Estimates from a network trained on simulations for possibly hypothetical materials (not simulated directly):

Calculations on PbI2 monolayer/Re(0001) with ML-r2SCAN+rVV10 with HSE06 band edges (remark: this method failed a lab check) yield a Schottky barrier height for electrons of -0.09 eV.

With ML-r2SCAN+rVV10 with HSE06 band edges, we obtain for InSe monolayer/AuIn2(111) (remark: this method failed a lab check) a Schottky barrier height for electrons of 0.20 eV.

Calculations on monolayer MoSi2N4 on PdBi2 with ML-r2SCAN+rVV10 with HSE06 band edges (remark: this method failed a lab check) yield a Schottky barrier height for electrons of 0.16 eV.

With ML-r2SCAN+rVV10 with HSE06 band edges, we obtain for monolayer α-In2Se3 (tetrahedral In down) on Ti(10-10) (remark: this method failed a lab check) a Schottky barrier height for electrons of 0.40 eV.

Calculations on PbI2 monolayer/Pt(100) with ML-r2SCAN+rVV10 with HSE06 band edges (remark: this method failed a lab check) yield a Schottky barrier height for electrons of 0.93 eV.

Calculations on PtS2 monolayer/Mg(0001) with ML-r2SCAN+rVV10 with HSE06 band edges (remark: this method failed a lab check) yield a Schottky barrier height for electrons of 1.24 eV.

With ML-r2SCAN+rVV10 with HSE06 band edges, we obtain for WSe2 monolayer/RhTe2 (remark: this method failed a lab check) a Schottky barrier height for electrons of 1.26 eV.

Calculations on PtSe2 monolayer/VSe2 with ML-r2SCAN+rVV10 with HSE06 band edges (remark: this method failed a lab check) yield a Schottky barrier height for electrons of 1.00 eV.